Values estimated by a neural network (not calculations)

At the ML-r2SCAN level, intermetallic MnIr4Rh2W5 (space group I4/mmm) shows a ρλ product along the best axis of 9 ×10⁻¹⁶ Ω m². At the ML-r2SCAN level, intermetallic MnIr2Sn8 (space group C2/m) shows a ρλ product along the best axis of 24 ×10⁻¹⁶ Ω m². At the ML-r2SCAN level, Sc8As3SeS4 (space group P-1) shows a ρλ product along the best axis of 16 ×10⁻¹⁶ Ω m². According to ML-r2SCAN+rVV10, Yb3CeAgPtS11 (space group P21/m) has a ρλ product along the best axis of 54 ×10⁻¹⁶ Ω m². According to ML-r2SCAN, intermetallic MoAl5 (space group P321) has a ρλ product along the best axis of 23 ×10⁻¹⁶ Ω m². According to ML-r2SCAN, the samarium cadmium germanide SmCdGe (space group P2_1/c) has a ρλ product along the best axis of 41 ×10⁻¹⁶ Ω m². According to ML-r2SCAN, the magnesium nickel platinum silicide MgNiPt4Si2 (space group Amm2) has a ρλ product along the best axis of 13 ×10⁻¹⁶ Ω m². At the ML-r2SCAN level, the strontium rhodium antimonide SrRhSb2 (space group Imm2) shows a ρλ product along the best axis of 15 ×10⁻¹⁶ Ω m². At the ML-r2SCAN level, Ti5Si2N8 (space group R-3m) shows a ρλ product along the best axis of 12 ×10⁻¹⁶ Ω m². At the ML-r2SCAN level, Mg4Sc9Si4Ni18 (space group P6_3/mmc) shows a ρλ product along the best axis of 18 ×10⁻¹⁶ Ω m². At the ML-r2SCAN level, Ba6Sr2Ga9Pt3Au9 (space group Amm2) shows a ρλ product along the best axis of 19 ×10⁻¹⁶ Ω m². At the ML-r2SCAN level, the strontium germanide Sr6Ge (space group C2/m) shows a ρλ product along the best axis of 48 ×10⁻¹⁶ Ω m². According to ML-r2SCAN, intermetallic Tb3Sc2Al7 (space group P1) has a ρλ product along the best axis of 18 ×10⁻¹⁶ Ω m². At the ML-r2SCAN level, intermetallic Sc5NiIr4 (space group P4/mmm) shows a ρλ product along the best axis of 16 ×10⁻¹⁶ Ω m². According to ML-r2SCAN+rVV10, LaNbAg2 (space group Cmmm) has a ρλ product along the best axis of 10 ×10⁻¹⁶ Ω m². According to ML-r2SCAN, intermetallic CaZr2Zn6 (space group P6/mmm) has a ρλ product along the best axis of 11 ×10⁻¹⁶ Ω m². According to ML-r2SCAN, Ca2Ce6Ga36Co3CuSi8 (space group I-4m2) has a ρλ product along the best axis of 28 ×10⁻¹⁶ Ω m². According to ML-r2SCAN, intermetallic Cr2PdZn6 (space group C2/m) has a ρλ product along the best axis of 16 ×10⁻¹⁶ Ω m². According to ML-r2SCAN, SrMnZnAs2 (space group Cmcm) has a ρλ product along the best axis of 162 ×10⁻¹⁶ Ω m². According to ML-r2SCAN+rVV10, intermetallic Ba2Co3AuBi4 (space group P-4m2) has a ρλ product along the best axis of 23 ×10⁻¹⁶ Ω m². According to ML-r2SCAN, the hafnium platinum antimonide HfPt5Sb (space group P4/mmm) has a ρλ product along the best axis of 22 ×10⁻¹⁶ Ω m². At the ML-r2SCAN level, intermetallic Mg2Pd3Ga (space group P6_3/mmc) shows a ρλ product along the best axis of 10 ×10⁻¹⁶ Ω m². According to ML-r2SCAN, intermetallic MgRhSn4 (space group I4/mcm) has a ρλ product along the best axis of 16 ×10⁻¹⁶ Ω m². At the ML-r2SCAN level, CaBeGe (space group P-6m2) shows a ρλ product along the best axis of 22 ×10⁻¹⁶ Ω m².